Properties predicted by machine learning for materials that may not exist:

When LiSrPO$_{4}$ in Pna2$_{1}$ is calculated with ML-r²SCAN, the strongest IR peak position is 1032 cm^-1.